According to ML-r²SCAN, amorphous Si45Al26Ge16B13 oxide (remark: a learned potential made the glass) has a low-frequency dielectric constant of 4.81.
At the ML-r²SCAN level, a-Si0.73W0.2Ga0.07O2.165 (remark: a learned potential made the glass) shows a low-frequency dielectric constant of 4.95.
At the ML-r²SCAN level, amorphous Hf61W24Zr15 oxide (remark: a learned potential made the glass) shows a low-frequency dielectric constant of 16.8.
According to ML-r²SCAN, amorphous Ge18B8Se74 (remark: a learned potential made the glass) has a low-frequency dielectric constant of 7.6.